Estimates, from a fitted model

For each compound: ML-estimated band gap E_g [eV]; ML-estimated formation enthalpy [eV atom⁻¹]; ML-estimated highest phonon frequency [cm-1]
Rb2NaYBr6 is 5.3 -2.12 208
Ba0.96Ca0.04F2 is 10.4 -4.19 288
Sr3Er2(PS4)4 is 3.1 -1.33 579
Zn2CN2Br2 is 4.6 -0.49 1849
Cs2GeLi2S4 is 3.5 -1.31 487
MgBi2Se4 is 0.59 -0.61 212
Sr1.74Co0.26GeO4 is 3.4 -2.68 821
Zn0.85Cu0.15Te is 1.7 -0.55 192